compound	symmetry	system	functional	remark	result
ordered Mg0.5Cd0.5O	Cm	Fe substituting for Cd	ML-DD-RSH-CAM	further charges may be stable	transition level above valence band (+1/0) 3.10 eV
Sn3VMo3SbO16	Cmm2	(110) slab	ML-RPBE	-	adsorption energy of H by RPBE -0.52 eV